Sr6Rh5O15 (space group R32), (02-21) surface, from the bulk band edges
functional: ML-HSE06 hybrid DFT
ionization potential: 4.79 eV

Nd₃O₆Y (space group Ia3̄, cubic), (111) slab, from the bulk band edges
functional: ML-r2SCAN meta-GGA
remark: 4f levels left out
ionization potential: 5.69 eV

LiNO₃ (space group R3̄, rhombohedral), (022̄1) slab, from the bulk band edges
functional: ML-HSE06 hybrid DFT
ionization potential: 8.61 eV

C₉H₆N₂S (space group P1̄, triclinic), (100) slab, from the bulk band edges
functional: ML-r2SCAN+rVV10
ionization potential: 5.32 eV

Ga5Ru2O12 (space group C2/m), (001) surface, from the bulk band edges
functional: ML-r2SCAN meta-GGA
ionization potential: 6.88 eV

Ba₄CdO₁₄Se₂Te (space group P2₁/m, monoclinic), (001) slab, from the bulk band edges
functional: ML-HSE06 hybrid DFT
ionization potential: 6.28 eV

GeMgS₃ (space group R3̄, rhombohedral), (011̄2) slab, from the bulk band edges
functional: ML-r2SCAN meta-GGA
ionization potential: 6.45 eV

CrO₆Sc₃ (space group R3̄, rhombohedral), (011̄2) slab, from the bulk band edges
functional: ML-r2SCAN meta-GGA
ionization potential: 5.05 eV

C₆H₈N₂O₂ (space group P1̄, triclinic), (122̄) slab, from the bulk band edges
functional: ML-r2SCAN meta-GGA
ionization potential: 5.86 eV

BiSe₂Tl (space group R3̄m, rhombohedral), (0001) slab, from the bulk band edges
functional: ML-r2SCAN+rVV10
ionization potential: 3.95 eV

MgMnO₆Y₂ (space group C2/m, monoclinic), (110) slab, from the bulk band edges
functional: ML-HSE06 hybrid DFT
ionization potential: 5.35 eV

Br₆PtRb₂ (space group Fm3̄m, cubic), (111) slab, from the bulk band edges
functional: ML-r2SCAN+rVV10
ionization potential: 6.36 eV

AcAl₄N₈Sc₃ (space group R3̄m, rhombohedral), (101̄10) slab, from the bulk band edges
functional: ML-r2SCAN meta-GGA
ionization potential: 3.44 eV

Cd₂Hg₃Mg₂S₈Sr (space group Imm2, orthorhombic), (031) slab, from the bulk band edges
functional: ML-HSE06 hybrid DFT
ionization potential: 6.34 eV

Mn3(PO4)2 (space group P-1), (011) surface, from the bulk band edges
functional: ML-r2SCAN meta-GGA
ionization potential: 6.48 eV

BaBe₂Bi₂ (space group P3̄m1, trigonal), (0001) slab, from the bulk band edges
functional: ML-r2SCAN+rVV10
ionization potential: 3.69 eV